Rough figures, taken from calculations and perturbed at random

monoclinic HfO2 (space group #14), Ti_Hf–v_Hf center by approximate DFT-HSE06 (remark: Ti_Hf–v_Hf(-4) may not be converged; Ti_Hf–v_Hf can rearrange into a lower defect; v_Hf(-4) may not be converged) -> binding energy (positive if bound) for Ti_Hf^{×} + v_Hf′′′′ → (Ti_Hf–v_Hf)′′′′ 0.68 eV
4H-SiC (space group #186), v_C-mediated B_C diffusion, q=-1 by approximate DFT-r2SCAN -> barrier to migration along the (0 0 1) plane 3.8 eV
ordered Hf0.5Zr0.5O2 (space group #7), La_Hf–Ta_Hf center, ordered mixed crystal by approximate DFT-HSE06 -> binding energy (positive if bound) for neutral pair from neutral constituents 4.06 eV
orthorhombic Si2N2O (space group #36), Ni_i diffusion, q=0 by approximate DFT-r2SCAN -> energy barrier for migration along [0 0 1] 0.33 eV